Formula	Space group	Method	Stiffness coefficient c12 [GPa]
Hf₅NbC₄	C2/m	ML-r²SCAN	106
CaLa9Sn2	P4/mmm	ML-r²SCAN	22